Compound & Symmetry & Theory & R(633 nm) [%] \\
\hline
rhombohedral Ru$_{7}$Co$_{6}$ & R-3m, rhombohedral & ML-r²SCAN & 71.6 \\
hexagonal CdNbNi$_{6}$ & P6$_{3}$/mmc, hexagonal & ML-r²SCAN & 64.2 \\
SrMn3Nb2Fe24B2 & P4mm & ML-r²SCAN & 57.7 \\
orthorhombic LaMn$_{8}$MoN$_{8}$ & Pmm2, orthorhombic & ML-r²SCAN & 43.9 \\
tetragonal SrScCu & P4/nmm, tetragonal & ML-r²SCAN & 55.7 \\
monoclinic Cu$_{8}$Zn$_{2}$Sc & C2/m, monoclinic & ML-r²SCAN & 70.3 \\
cubic HfV$_{4}$Ga & F-43m, cubic & ML-r²SCAN & 59.4 \\
monoclinic Ba$_{2}$Rh$_{2}$Si & C2/c, monoclinic & ML-r²SCAN & 49.4 \\
cubic La$_{12}$Ni$_{6}$Al & Im-3, cubic & ML-r²SCAN & 61.1 \\
hexagonal FrAg$_{3}$F$_{9}$ & P6/mmm, hexagonal & ML-r²SCAN & 42.4 \\
tetragonal NbIr$_{2}$Li & I4/mmm, tetragonal & ML-r²SCAN & 53.5 \\
hexagonal Mg$_{5}$Ag$_{4}$Ge & P6$_{3}$/mmc, hexagonal & ML-r²SCAN & 77.8 \\
monoclinic Pt$_{3}$CuAs & P2$_{1}$/m, monoclinic & ML-r²SCAN & 58.1 \\
orthorhombic La$_{4}$IrCu$_{3}$ & Pmm2, orthorhombic & ML-r²SCAN & 56.1 \\
tetragonal La$_{2}$Fe$_{8}$Sn & P4/mmm, tetragonal & ML-r²SCAN & 57.3 \\
hexagonal CaC$_{6}$Zn$_{6}$ & P6/mmm, hexagonal & ML-r²SCAN & 35.1 \\
VYPtZn & Amm2 & ML-r²SCAN & 55.8 \\
monoclinic Y$_{3}$Cu$_{4}$Ga$_{2}$ & C2/m, monoclinic & ML-r²SCAN & 67.8 \\
monoclinic SrCa$_{2}$Cr$_{6}$P$_{6}$ & Cm, monoclinic & ML-r²SCAN & 39.1 \\
Nb6InZn & R-3 & ML-r²SCAN & 60.6 \\
trigonal Al$_{8}$V$_{5}$Cr$_{12}$Fe$_{10}$Ir$_{15}$ & P-3m1, trigonal & ML-r²SCAN & 57.6 \\
tetragonal HfPd$_{5}$Al$_{2}$ & I4/mmm, tetragonal & ML-r²SCAN & 48.8 \\
Sc4Cu2Ni3BiTe2 & C2/m & ML-r²SCAN & 45.5 \\
rhombohedral SrNiSi$_{2}$ & R-3m, rhombohedral & ML-r²SCAN & 37.5 \\